# Machine-learning estimates for materials that may not exist (not calculations)

Task: estimate the ML-DD-RSH-CAM result for a Be self-interstitial in BeHgS2 [Pna21, No. 33] (remark: further charges may be stable).
Answer: acceptor ionization energy (−/0) 2.7 eV

Q: What does ML-r²SCAN with HSE06 band edges give for Mg on Y's site in YMoN3 [C2/c] (remark: further charges may be stable)?
A: The acceptor ionization energy (−/0) is 0.4 eV.

Task: estimate the ML-r²SCAN with HSE06 band edges result for N on O's site in MgTl2O4 [Imma] (remark: further charges may be stable).
Answer: acceptor ionization energy (−/0) 1.3 eV

Task: estimate the ML-r²SCAN+rVV10 with HSE06 band edges result for a vacant Ag site in TaAg3Se4 [P-43m, No. 215] (remark: further charges may be stable).
Answer: acceptor ionization energy (−/0) 0.2 eV

Task: estimate the ML-r²SCAN with HSE06 band edges result for a Sb-on-H substitution in Cs2OHF [P21/m, No. 11] (remark: further charges may be stable).
Answer: acceptor ionization energy (−/0) 4.2 eV

Task: estimate the ML-r²SCAN with HSE06 band edges result for a C-on-N substitution in trigermanium tetranitride [P63/m, No. 176] (remark: further charges may be stable).
Answer: acceptor ionization energy (−/0) 2.0 eV

Task: estimate the ML-r²SCAN with HSE06 band edges result for a Si-on-N substitution in barium carbodiimide [P63/mmc, No. 194] (remark: further charges may be stable).
Answer: acceptor ionization energy (−/0) 2.4 eV

Task: estimate the ML-DFT-HSE06 result for a Se-on-Sb substitution in NaSb [P212121, No. 19] (remark: further charges may be stable).
Answer: acceptor ionization energy (−/0) 0.7 eV

Task: estimate the ML-DFT-HSE06 result for a N-on-O substitution in bismuth antimonate [C2/c, No. 15] (remark: further charges may be stable).
Answer: acceptor ionization energy (−/0) 2.1 eV

Q: What does ML-DD-RSH-CAM give for a vacant S site in BeMg3S4 [P-43m, No. 215] (remark: further charges may be stable)?
A: The acceptor ionization energy (−/0) is 5.1 eV.

Task: estimate the ML-DFT-HSE06 result for a Rh-on-Mg substitution in Mg2BaSb2 [P-3m1, No. 164] (remark: further charges may be stable).
Answer: acceptor ionization energy (−/0) 0.7 eV

Q: What does ML-DFT-HSE06 give for a Ce-on-Pa substitution in KPaAs2O8 [P-3m1, No. 164] (remark: further charges may be stable)?
A: The acceptor ionization energy (−/0) is 2.9 eV.